Approximate values: calculated results with some random noise added.

The short answer is that the approximate DFT-r2SCAN transition level above valence band (-1/-2) for a vacancy–F defect pair (V$_{\mathrm{O}}$–F$_{\mathrm{O}}$) in monoclinic hafnium dioxide (P2$_{1}$/c, no. 14) is 4.88 eV.
According to approximate DFT-r2SCAN, the upper bound on the migration barrier (in all three dimensions) for migration of the Zn interstitial in α-quartz silicon dioxide (neutral charge state) equals 1.06 eV.
With approximate DFT-HSE06, the transition level above valence band (0/-1) for a F–vacancy defect pair (F$_{\mathrm{i}}$–V$_{\mathrm{Ga}}$) in wurtzite gallium(III) nitride (P6$_{3}$mc, no. 186) (remark: v_Ga–F_i(0) can rearrange into a lower defect; v_Ga–F_i can rearrange into a lower defect) is about 1.5 eV.
[approximate PBE0] The binding energy (positive if they attract) (F_O(+1) + S_O(0) → F_O–S_O(+1)) for F on O's site next to S on O's site in β-Ga2O3 (C2/m) is about -0.1 eV.
Approximate LDA (Quantum ESPRESSO, on a learned potential's structure) predicts the segregation energy per defect for a Σ27(552) grain boundary in Mo with S in hole 1 to be -1.90 eV.
For a Zr–C defect pair (Zr$_{\mathrm{Si}}$–C$_{\mathrm{Si}}$) in α-quartz silicon dioxide (P3$_{2}$21, no. 154), approximate DFT-r2SCAN gives the binding energy (positive if they attract) (C_Si(+1) + Zr_Si(0) → C_Si–Zr_Si(+1)) as about 1.30 eV.
For a system consisting of selenium substituted for silicon at site 3 (next to 3 Ti and 3 Si) in atomic layer 1 of wide sample 4 of an amorphous Ti$_{0.50}$Si$_{0.50}$ contact on silicon, the approximate HSE06+SOC shift of the electron barrier is 0.0 eV.
Approximate PBE0 metastable transition level above valence band (+4/+3) for N incorporated on the O sublattice in tetragonal germanium oxide (remark: the host may rearrange around N_O(+4)): about 1.11 eV.
